crystal  space group  functional  result
NpZrC2  R-3m  ML-r2SCAN, from the Fermi surface  mean intraband plasma frequency 2.7 eV
Mg$_{3}$NbB$_{2}$S  Pm$\bar{3}$m, #221  ML-r2SCAN  ω$_{p}$ 4.1 eV
Th$_{2}$InNi$_{2}$Pd$_{7}$  P4/mbm, #127  ML-r2SCAN  ω$_{p}$ 2.9 eV
ZrTa$_{2}$Ru$_{2}$  Cmcm, #63  ML-r2SCAN  ω$_{p}$ 4.1 eV